Estimates for ideal, clean interfaces

We ran ML-predicted r2SCAN+rVV10 on a NbIr(100)/SiSe2(100) junction (remark: this method failed a lab check: work of separation) and found that its work of separation per unit area is 2.08 J/m².

We ran ML-predicted r2SCAN+rVV10 on a cubic ZnS(111)B/LaAsTe(001) junction and found that its work of separation per unit area is 1.17 J/m².